| formula | symmetry | case | method | remark | result |
|---|---|---|---|---|---|
| BeO$_{4}$Zn$_{3}$ | Pmn2$_{1}$ | H interstitial, under the most favorable growth conditions for the defect | ML-r²SCAN with HSE06 band edges | further charges may be stable | formation energy with Fermi level in mid gap 0.81 eV |
| CuLaS$_{2}$ | P2$_{1}$/c | Pt interstitial | an ML model of the study of a defect (r²SCAN+rVV10, against HSE06's band edges) | further charges may be stable | defect's formation energy in mid-gap, under the growth that favours it 1.99 eV |
| NaCs2Ga3Sb2Te2Br2 | P-4m2 | Te vacancy | an ML model of the study of a defect (r²SCAN+rVV10, against HSE06's band edges) | further charges may be stable | defect's formation energy in mid-gap, under the growth that favours it 1.44 eV |
| Ca2Ge | Pnma | Au on Ge's site, in the growth that favours it most | ML-r²SCAN with HSE06 band edges | further charges may be stable | formation energy with Fermi level in mid gap 0.45 eV |
| CaSb$_{2}$Sn | I$\bar{4}$2d | Ca-on-Sn antisite defect, under the most favorable growth conditions for the defect | ML-r²SCAN+rVV10 with HSE06 band edges | further charges may be stable | formation energy with Fermi level in mid gap 1.46 eV |
| Se$_{3}$Tl$_{2}$Zr | P2$_{1}$/m | native Zr interstitial, under the most favorable growth conditions for the defect | ML-r²SCAN+rVV10 with HSE06 band edges | further charges may be stable | formation energy with Fermi level in mid gap 1.92 eV |
| Cd$_{4}$Te$_{5}$Zn | R3m | Te-site Sr, under the most favorable growth conditions for the defect | ML-r²SCAN with HSE06 band edges | further charges may be stable | formation energy with Fermi level in mid gap 2.26 eV |
| BaHf2O5 | C2/m | Nb on Hf's site, in the growth that favours it most | ML-r²SCAN with HSE06 band edges | further charges may be stable | formation energy with Fermi level in mid gap 0.02 eV |